Output of a DFT surrogate for known or invented materials (not calculations):

crystal; space group; case; method; remark; result
BaCa2Si6; Immm; -; ML-r2SCAN; -; B_0 55 GPa
Ra3Mg2Ge8O18; P-1; -; ML-r2SCAN; -; ΔE_f -2.2 eV per atom
amorphous ZrO2 with a Pd3Ba overlayer; -; -; ML-r2SCAN; a learned potential made the glass; work of adhesion W_ad for rigid separation 1.7 J m-2
Zn2AlTaO6; P21/c; O vacancy diffusion, ion charge: -2, path: the easiest; ML-r2SCAN+U on a learned potential's paths; -; migration barrier E_m 1.1 eV
Ni6ZnGa (113); P4/mmm; -; ML-r2SCAN; -; γ_surf 2.0 J m-2
ReO3-type ScF3(110)/cubic TiN(100); -; -; ML-r2SCAN+rVV10; this method failed a lab check; work of separation 0.9 J m-2
CCPSe (CuCrP2Se6); P21/c; Se diffusing interstitially, path: the easiest; ML-HSE06 on a learned potential's paths; -; migration barrier E_m 0.5 eV
Pt3Bi2; Ibam; -; ML-HSE06; -; predicted electronic band gap 0.0 eV
Fm-3m PbS(100) on P42/mnm MnF2(100); -; -; ML-r2SCAN+rVV10 with HSE06 band edges; -; valence band lineup (PbS measured from MnF2) 2.1 eV
La2Th3; R-3m; (01-12) surface; ML-r2SCAN; -; γ_surf 0.9 J m-2
Fe-B-Cr metallic glass (22 at.% B and 7 at.% Cr, balance Fe); -; -; ML-r2SCAN; "a learned potential made the glass; the modulus is about 15% above a fully relaxed glass's"; Young's modulus E 177 GPa
β-Al1.5In0.5O3/β-Al0.5Ga1.5O3 on β-Al0.25In0.25Ga1.5O3(010); -; -; an ML model of a dielectric-dependent hybrid with spin–orbit coupling; this method failed a lab check; conduction band lineup (β-Al0.5Ga1.5O3 measured from β-Al1.5In0.5O3) -0.4 eV